- orthorhombic intermetallic LaBa5Fe2 (Immm, #71): ML-DFT-r2SCAN imaginary part of the interband dielectric function at 3 eV 7.34
- tetragonal intermetallic Ca2ZnGa4Sn3 (P-4m2, #115): ML-DFT-r2SCAN imaginary part of the interband dielectric function at 3 eV 19.2
- monoclinic intermetallic Au2NiAl6 (C2/m, #12): ML-DFT-r2SCAN imaginary part of the interband dielectric function at 3 eV 19.3
- Sr2GaTe (Amm2): ML-DFT-r2SCAN imaginary part of the interband dielectric function at 3 eV 6.93
- NiIrPt2 (R-3m): ML-DFT-r2SCAN imaginary part of the interband dielectric function at 3 eV 13.4
- orthorhombic Au4Zn3Ge (gold zinc germanide) (Pccm, #49): ML-DFT-r2SCAN imaginary part of the interband dielectric function at 3 eV 9.0
- Au4GaZn2Sb (P2/m): ML-DFT-r2SCAN imaginary part of the interband dielectric function at 3 eV 8.2
- CaNb2P (Pmmm): ML-DFT-r2SCAN imaginary part of the interband dielectric function at 3 eV 14.0
- orthorhombic intermetallic Cr2RuIr5 (Amm2, #38): ML-DFT-r2SCAN imaginary part of the interband dielectric function at 3 eV 30.9
- rhombohedral intermetallic La2GaAgRu (R-3m, #166): ML-DFT-r2SCAN imaginary part of the interband dielectric function at 3 eV 13.0
- CuZn3 (I-42m): ML-DFT-r2SCAN imaginary part of the interband dielectric function at 3 eV 15.1
- monoclinic intermetallic La2NbPt4Zn3 (Pm, #6): ML-DFT-r2SCAN imaginary part of the interband dielectric function at 3 eV 13.6
- Ga6C2O3N (C2/m): ML-DFT-r2SCAN imaginary part of the interband dielectric function at 3 eV 1.53
- hexagonal Ni5Te (nickel telluride) (P-62m, #189): ML-DFT-r2SCAN imaginary part of the interband dielectric function at 3 eV 11.0
- monoclinic Pt7Sb3 (platinum antimonide) (C2/m, #12): ML-DFT-r2SCAN imaginary part of the interband dielectric function at 3 eV 16.8
- hexagonal intermetallic CoAuZn3 (P6/mmm, #191): ML-DFT-r2SCAN imaginary part of the interband dielectric function at 3 eV 15.9
- tetragonal Zr3InCSi (I4mm, #107): ML-DFT-r2SCAN imaginary part of the interband dielectric function at 3 eV 15.2
- tetragonal intermetallic HfTaCoNi (I-42m, #121): ML-DFT-r2SCAN imaginary part of the interband dielectric function at 3 eV 17.0
- trigonal intermetallic TiAu2 (P-3m1, #164): ML-DFT-r2SCAN imaginary part of the interband dielectric function at 3 eV 12.8
- tetragonal PCu3Zn (I4mm, #107): ML-DFT-r2SCAN imaginary part of the interband dielectric function at 3 eV 13.3
- Sr7CaFe16Si2Ge14 (R-3): ML-DFT-r2SCAN imaginary part of the interband dielectric function at 3 eV 11.1
- hexagonal intermetallic GdMg2Cu9 (P6_3/mmc, #194): ML-DFT-r2SCAN imaginary part of the interband dielectric function at 3 eV 8.7
- tetragonal intermetallic Sc4IrIn (P4/mmm, #123): ML-DFT-r2SCAN imaginary part of the interband dielectric function at 3 eV 11.5
- PtPd2Ga4 (I4/mmm): ML-DFT-r2SCAN imaginary part of the interband dielectric function at 3 eV 10.9
- orthorhombic intermetallic Al3V6Zn4Au2 (Pmm2, #25): ML-DFT-r2SCAN imaginary part of the interband dielectric function at 3 eV 18.7
- rhombohedral intermetallic Zn6BiGa8 (R-3, #148): ML-DFT-r2SCAN imaginary part of the interband dielectric function at 3 eV 10.7
- orthorhombic Y3Mn3BiF3 (yttrium manganese bismuth fluoride) (Cccm, #66): ML-DFT-r2SCAN imaginary part of the interband dielectric function at 3 eV 9.2
- monoclinic intermetallic SnNiAu (C2/m, #12): ML-DFT-r2SCAN imaginary part of the interband dielectric function at 3 eV 13.9
- tetragonal intermetallic V2ZnAu (P4/mmm, #123): ML-DFT-r2SCAN imaginary part of the interband dielectric function at 3 eV 18.8
- trigonal Hf6Mg3Ta2Ni4Ir (P3m1, #156): ML-DFT-r2SCAN imaginary part of the interband dielectric function at 3 eV 15.2
- Hf2ZrScC2S2 (P-6m2): ML-DFT-r2SCAN imaginary part of the interband dielectric function at 3 eV 7.53
- Sc3Hf11C13 (R-3m): ML-DFT-r2SCAN imaginary part of the interband dielectric function at 3 eV 9.4